Neural-network predictions

According to ML-r2SCAN meta-GGA, the interface between Zr5Si3 and 3C-SiC(100) has an interface energy of 1.99 J/m².
At the ML-r2SCAN meta-GGA level, Ta2Si on c-BN(110) shows an interface energy of 3.96 J/m².